Estimates from a network trained on simulations

Ca₂CdP₂O₈ (#38) was studied in ML-r2SCAN, where its effective mass of electrons equals 0.57 m₀.
Cu₂WO₄ (#227) was studied in ML-r2SCAN (remark: without LO-TO splitting), where its highest-frequency Γ mode without LO–TO splitting equals 851 cm⁻¹.
Na₃IrO₃ (#14) was studied in ML-r2SCAN+U, where its effective mass of electrons equals 10.8 m₀.
Within ML-r2SCAN+rVV10, C8H16CuIN4S2 (C2/c) (remark: without LO-TO splitting) is found to have a highest-frequency Γ mode without LO–TO splitting of 3369 cm⁻¹.
SiTeO (#14) was studied in ML-GW (G₀W₀@HSE06), where its predicted bandgap energy equals 3.83 eV.
R3m InSe(0001) on C2/m MgV2O6(10-1) was studied in ML-r2SCAN+rVV10 with HSE06 band edges, where its valence band offset E_v(InSe) − E_v(MgV₂O₆) equals 2.93 eV.
Within ML-r2SCAN, PdSn4 on Si(001) is found to have an interfacial energy γ of 0.70 J/m^2.
Within ML-r2SCAN, Zn16In6Ga9RhC8S24 (P-1) is found to have a B_0 of 84 GPa.